| compound | method | remark | result |
|---|---|---|---|
| AlCo/a-HfSiO4, interfacial oxygen 7 nm⁻² | ML-r2SCAN meta-GGA | a learned potential made the glass; this method failed a lab check | effective work function 4.38 eV |
| film of CuPd (110) on CaTiO3 (001) | ML-r2SCAN+rVV10 with HSE06 band edges | - | electron barrier 0.56 eV |